## Rh2La (No. 62)
ML-r²SCAN results
remark: without LO-TO splitting
highest optical phonon frequency at Γ: 196 cm⁻¹

## ScGaF6 (No. 148)
ML-r²SCAN results
remark: without LO-TO splitting
highest optical phonon frequency at Γ: 621 cm⁻¹

## CsCeTeSe (P-3m1)
ML-r²SCAN+rVV10 results
remark: without LO-TO splitting
highest optical phonon frequency at Γ: 158 cm⁻¹

## ZnO3 (No. 14)
ML-r²SCAN+rVV10 results
remark: without LO-TO splitting
highest optical phonon frequency at Γ: 1114 cm⁻¹